Estimates, from a fitted model

Update: Tl6OI4 [P4/mnc, #128] ML-estimated cell parameter a is 7.67 ångströms.